| compound | space group | functional | maximum e_31,f [C m⁻²] |
|---|---|---|---|
| CdBe3Se4 | P-43m | ML-r2SCAN | 0.129 |